Estimates from a network trained on simulations (not simulated directly).

When orthorhombic Ca3Ni3Ag6Ge4 [Cmmm, no. 65] is calculated with ML-r2SCAN, the intraband plasma frequency is 4.1 eV.

We ran ML-r2SCAN on tetragonal ZnNbF6 [I4/m, no. 87] and found that its hole eff. mass is 23 m_e.